Output of a DFT surrogate for possibly hypothetical materials (not first-principles results):

Calculations on Th3N4 (space group I-43d) with ML-hybrid DFT (HSE06) yield an optical dielectric constant of 8.7.

With ML-DFT (r2SCAN), we obtain for Cd5SeS4 (space group I-4m2) an electronic dielectric permittivity εel (r2SCAN meta-GGA) of 5.68.

With ML-HSE06, on the structure from r2SCAN+U, we obtain for LaGdCuHfO6 (space group Pc) an optical dielectric constant of 4.47.

Calculations on ZnInSnN3 (space group Pnnm) with ML-B3LYP yield an optical dielectric constant of 6.78.

Calculations on Ga2PrLaO6 (space group Cmc2_1) with ML-DFT (r2SCAN) yield an electronic dielectric permittivity εel (r2SCAN meta-GGA) of 4.37.

With ML-DFT (r2SCAN), we obtain for LaRa2SbO6 (space group Fm-3m) an optical dielectric constant of 4.09.

With ML-hybrid DFT (HSE06), we obtain for Ni2V10Mn6Sr3O36 (space group P2/c) an optical dielectric constant of 4.48.

Calculations on Nb2SnO7 (space group C2/c) with ML-DFT (r2SCAN) yield an electronic dielectric permittivity εel (r2SCAN meta-GGA) of 5.03.

With ML-DFT (r2SCAN), we obtain for AgScO2 (space group Cmcm) an electronic dielectric permittivity εel (r2SCAN meta-GGA) of 5.47.

With ML-hybrid DFT (HSE06), we obtain for NaNi(TeO4)F (space group C2/c) an optical dielectric constant of 3.02.

With ML-DFT (r2SCAN), we obtain for PtDy2SrO5 (space group P4/mbm) an optical dielectric constant of 5.00.

With ML-hybrid DFT (HSE06), we obtain for PbGeS2 (space group R3m) an optical dielectric constant of 11.0.

With ML-hybrid DFT (HSE06), we obtain for MnWO4·H2O (space group C2/c) an optical dielectric constant of 3.55.

With ML-DFT (r2SCAN), we obtain for W2SnPbO8 (space group P2_1) an optical dielectric constant of 5.11.

With ML-DFT (r2SCAN), we obtain for LiRbSeO4 (space group P6_3) an optical dielectric constant of 2.37.

With ML-hybrid DFT (HSE06), we obtain for V2CrRbO7 (space group C2/c) an optical dielectric constant of 4.02.

With ML-HSEsol, we obtain for UMgCaNa2S6 (space group C2/c) an optical dielectric constant of 4.98.

Calculations on YAs2P2Rh3O16 (space group P312) with ML-DFT (r2SCAN) yield an electronic dielectric permittivity εel (r2SCAN meta-GGA) of 4.63.

With ML-hybrid DFT (HSE06), we obtain for BaLi2GeS4 (space group I-42m) an optical dielectric constant of 4.39.

Calculations on PtHfO4 (space group P2/c) with ML-DFT (r2SCAN) yield an optical dielectric constant of 6.69.

With ML-r2SCAN and r2SCAN+rVV10, we obtain for Sn2MgSe3 (space group P2_1/m) an optical dielectric constant of 12.6.

With ML-DFT (r2SCAN), we obtain for TaNa3Se4 (space group Pnma) an electronic dielectric permittivity εel (r2SCAN meta-GGA) of 4.45.

Calculations on SnAg2GeS4 (space group Pmn2_1) with ML-hybrid DFT (HSE06) yield an optical dielectric constant of 7.15.

Calculations on YbBi2O4Br (space group P4/mmm) with ML-r2SCAN and HSE06 yield an optical dielectric constant of 4.99.

With ML-DFT (r2SCAN), we obtain for Zn2Tl3F7 (space group I4/mmm) an optical dielectric constant of 3.37.

With ML-hybrid DFT (HSE06), we obtain for KAsF6 (space group R-3) an optical dielectric constant of 1.91.

Calculations on LiLuI4 (space group P2/m) with ML-DFT (r2SCAN) yield an optical dielectric constant of 4.02.

Calculations on ZnSb2 (space group Pna2_1) with ML-r2SCAN and r2SCAN+rVV10 yield an optical dielectric constant of 12.8.

Calculations on GaScBa2Sb2Te2 (space group P2_1) with ML-HSEsol yield an optical dielectric constant of 9.0.

Calculations on Zn2Sn3Ge4O15 (space group C2/c) with ML-DFT (r2SCAN) yield an electronic dielectric permittivity εel (r2SCAN meta-GGA) of 3.99.

Calculations on Pb2Na2Te3 (space group R-3m) with ML-DFT (r2SCAN) yield an optical dielectric constant of 11.5.

Calculations on Sc2Ba3P4 (space group C2/c) with ML-HSE06, on the structure from r2SCANh yield an optical dielectric constant ε∞ calculated with HSE06 of 6.98.